# Approximate values from a learned model for materials that may not exist (not first-principles results)

Calculations on trigonal CuScVF6 (P312) with ML-r2SCAN+U and HSE06 yield a max. longitudinal piezo coefficient d of 1.9 pC/N.

With ML-PBEsol+U, we obtain for RuPO4 (I41md) a max. longitudinal piezo coefficient d of 1.1 pC/N.

Calculations on monoclinic BaZn3F8 (Cm) with ML-r²SCAN yield a max. longitudinal piezo coefficient d of 13.1 pC/N.

With ML-r2SCAN+U and HSE06, we obtain for triclinic CrAlV2O6 (P1) a max. longitudinal piezo coefficient d of 3.5 pC/N.

With ML-r²SCAN, we obtain for Na3Li3Ge2B2O10 (P1) a max. longitudinal piezo coefficient d of 5.7 pC/N.

Calculations on CuBeO2 (Cmc21) with ML-r2SCAN+U and HSE06 yield a max. longitudinal piezo coefficient d of 3.2 pC/N.

With ML-r²SCAN, we obtain for monoclinic strontium aluminosilicate (SrAl2Si2O8) (P2_1) a max. longitudinal piezo coefficient d of 3.9 pC/N.

Calculations on orthorhombic GdBiS3 (Fmm2) with ML-r²SCAN yield a max. longitudinal piezo coefficient d of 18.6 pC/N.

With ML-r²SCAN, we obtain for langasite-type STGS a max. longitudinal piezo coefficient d of 4.0 pC/N.

With ML-r²SCAN, we obtain for tetragonal CaHfV2O8 (I-4m2) a max. longitudinal piezo coefficient d of 0.5 pC/N.

Calculations on orthorhombic yttrium tantalate (YTaO4) (Pnc2) with ML-r2SCAN+U and HSE06 yield a max. longitudinal piezo coefficient d of 11.3 pC/N.

Calculations on triclinic Ca3AlV6Zn2O18 (P1) with ML-r2SCAN+U and HSE06 yield a max. longitudinal piezo coefficient d of 7.1 pC/N.